Estimated by a model fitted to DFT

According to estimated HSE06, the nearest-neighbour pair of the Hf-on-Zr substitution and a vacant Si site in zircon, ZrSiO4 has a binding energy when E_F lies at the valence band's top of 0.8 eV.